Every entry in this file is a machine-learned estimate of what the listed functional would return, not a calculated or measured result. Some random noise has been added.

What does estimated r2SCAN+rVV10 give for the relaxed adhesion energy (work per area to split the interface, minimized over which surface keeps the impurity) of a layer of Rh(001) on a substrate of Ti2N(111) (anti-rutile structure) with P at a dose of 2.3e14 cm^-2 sandwiched between them (remark: this method has passed no lab check, and failed one on pairs that react)? about 4.1 J/m².
The table lists the estimated HSE06 incremental interstitial binding energy for an interstitial B atom trapped by a dopant-vacancy complex of composition Mg3V in Si (remark: all defects neutral) as 3.1 eV.
Modelling Ti-ended Ti5Si3(10-11) (Mn5Si3 structure) coated with Na(110), with 8.2 atoms of C per square nanometre at the boundary (remark: this method has passed no lab check, and failed one on pairs that react) with estimated r2SCAN+rVV10, one finds that the relaxed interfacial work of separation is 1.0 J/m².
Entry for the Li-on-In substitution and a single In vacancy on neighbouring sites in zinc-blende InP: estimated HSE06 binding energy (separated minus paired, all defects neutral) = 0.7 eV.
For a system consisting of Pt at an interstitial site bound to a vacancy decorated with two Se on adjacent substitutional sites in germanium (remark: all defects neutral), the estimated HSE06 incremental interstitial binding energy is about 2.51 eV.
The value we adopt for the estimated HSE06 pair stabilization energy (energy saved by combining two neutral defects into a neutral complex) of Co on the Si sublattice directly beside substitutional Mn in silicon is 1.6 eV.
As for As on the Si sublattice sitting between the ScB12 (relaxed from COD 1511397) film and the Si(001) surface (remark: an idealized interface), the bulk-to-interface segregation energy with estimated r2SCAN comes out at -0.95 eV.
Our estimated HSE06 estimate of the pair binding strength (energy by which the neutral pair lies below its separate neutral constituents) for one La atom in place of a host Ge atom directly beside a vacant Ge site in SiGe, ordered as zinc blende (the real alloy is random) is about 3.2 eV.
